Values estimated by a neural network for real and hypothetical materials (not simulated directly).

Within ML-r²SCAN with HSE06's shift, amorphous S₀.₃₇In₀.₃₄Ge₀.₂₉ (remark: a learned potential made the glass; this method failed a lab check) is found to have a predicted Tauc bandgap Eg of 0.48 eV. Within ML-r²SCAN and r²SCAN+rVV10, MgRbTbTe₃ (Cmcm, orthorhombic) is found to have an electronic dielectric constant of 5.61. the BiScₓIn₁₋ₓO₃ (x = 0.5)–KₓNa₁₋ₓSbO₃ (x = 0.5) heterointerface grown on Ba₀.₅Ca₀.₅GeO₃(001) was studied in an ML model of a dielectric-dependent hybrid + spin-orbit coupling (remark: this method failed a lab check), where its ΔEv (BiSc₀.₅In₀.₅O₃ relative to K₀.₅Na₀.₅SbO₃) equals 1.78 eV. A (101̄1) slab of GeMn₅ (P6₃22, hexagonal) was studied in ML-DFT (r2SCAN), where its E_surf equals 1.50 J/m^2. Cs₈Hg₃InP₈S₂₄ (P4₂/mcm, tetragonal) was studied in ML-DFT (r2SCAN), where its clamped-ion permittivity ε∞ computed with the r2SCAN functional equals 4.12. a HfRu(110) [Pm3̄m]/MgSb₂O₆(001) [P4₂/mnm] stack was studied in ML-r²SCAN+rVV10 with HSE06 band edges (remark: this method failed a lab check), where its electron injection barrier equals 0.10 eV. Within ML-r²SCAN+rVV10, MoCu₂Se₄ (2L) (remark: this method failed a lab check) is found to have an ideal work of separation of 0.316 J/m^2. Within ML-DFT (r2SCAN), amorphous SiO2/HfO2 with an oxide layer of 75% Ge and 25% Na (remark: a learned potential made the glass; this method failed a lab check; the HfO2 is largely crystalline) is found to have a Vt shift of -0.555 V. Within ML-r²SCAN+rVV10, amorphous Al35Si34Lu31 oxide (remark: a learned potential made the glass) is found to have an energy of formation from the elements of -3.29 eV/atom. Within ML-DFT (r2SCAN), the Ag_Cd + Cd_Ag antisite pair in Ag₄CdP₁₂ (P2₁/c, monoclinic) (charge: 0) is found to have a formation energy of a pair of neighbouring anti-site defects of 0.26 eV. Ce₂CsLi₂O₆Rb (P2₁, monoclinic) was studied in ML-DFT (r2SCAN), where its low-frequency dielectric constant equals 16.4. Within ML-r²SCAN+rVV10 with HSE06 band edges, the AlPO₄(101̄2)–Au(001) interface is found to have an electron injection barrier of 3.31 eV. amorphous silicon titanium oxynitride (Si₀.₅₈Ti₀.₄₂O₁.₀₈₅N₀.₆₁) was studied in ML-DFT (r2SCAN) (remark: a learned potential made the glass), where its predicted E_gap (incl. tail states) equals 1.93 eV. Within ML-r²SCAN+rVV10, a (0001) slab of RhTe₆Zr₂ (P3̄1m, trigonal) is found to have an E_surf of 0.16 J/m^2. Within ML-hybrid DFT (HSE06), K₂P₄SnZn₃ (Cm, monoclinic) is found to have a predicted Eg of 0.56 eV. BLa₃MoO₁₅U₂ (Cm, monoclinic) was studied in ML-DFT (r2SCAN), where its me* equals 28 m_e. Ba₃O₉SrTa₂ (P6₃/mmc, hexagonal) was studied in ML-hybrid DFT (HSE06), where its electronic dielectric constant equals 3.57. A (0001) slab of LaMg₂Ni₈Y (R3m, rhombohedral) was studied in ML-DFT (r2SCAN), where its workfunction equals 3.09 eV. A (312̄) slab of Ba₆IrN (C2/m, monoclinic) was studied in ML-r²SCAN+rVV10, where its workfunction equals 2.40 eV. The (10-10) surface of Sr4Ta2O9 (P-62m) was studied in ML-DFT (r2SCAN), where its E_surf equals 0.96 J/m^2. Within ML-hybrid DFT (HSE06), C₇H₄F₂O₂Se (P6₃/mmc, hexagonal) is found to have a predicted Eg of 3.70 eV. S₄Ta₃ (P1̄, triclinic) was studied in ML-DFT (r2SCAN), where its mean linear CTE at room temperature equals 7.6 ppm/°C. C₄Ta₄Tc (I4/m, tetragonal) was studied in ML-hybrid DFT (HSE06), where its predicted Eg equals 0.00 eV. A (110) slab of Ca₂IrTe₉W₆ (I4mm, tetragonal) was studied in ML-DFT-PBEsol, where its workfunction equals 4.24 eV. Within ML-r²SCAN with HSE06 band edges, GdB6 on 6H-SiC(0001) (remark: this method failed a lab check; 4f levels left out) is found to have an electron injection barrier of 0.29 eV. A (111) slab of Sb₂Y (Fddd, orthorhombic) was studied in ML-DFT (r2SCAN), where its workfunction equals 4.26 eV. C on O's site in BaNiO2 (Cmcm) was studied in ML-r²SCAN with HSE06 band edges (remark: further charges may be stable), where its (0/-1) thermodynamic transition level above the valence band edge equals 1.47 eV. Hg₂MgTe₃ (Cc, monoclinic) was studied in ML-r²SCAN+rVV10, where its average LTC at room temperature excluding isotope scattering, from r2SCAN Boltzmann transport calculations equals 0.47 W m-1 K-1. Within ML-r²SCAN with HSE06's shift, amorphous Se₀.₆₆Ge₀.₂₃Ti₀.₁₁ (remark: a learned potential made the glass; this method failed a lab check) is found to have a predicted Tauc bandgap Eg of 1.60 eV. Within ML-DFT (r2SCAN), the (110) surface of CaGa4O7 (C2/c) is found to have an ionization potential (IP) of 6.39 eV. Within ML-r²SCAN+U, a (011̄) slab of CaCuO₈P₂Sr (P1̄, triclinic) is found to have an E_surf of 0.64 J/m^2. GeSe monolayer on an Ir(111) electrode was studied in ML-r²SCAN+rVV10, where its unrelaxed separation energy per unit area equals 2.07 J/m^2.